A fitted model's guesses for known or invented materials.

With ML-r2SCAN+rVV10, we obtain for triclinic Mg10ZnCr2Cu2O15 (P1, triclinic) a formation energy per atom of -2.55 eV/atom.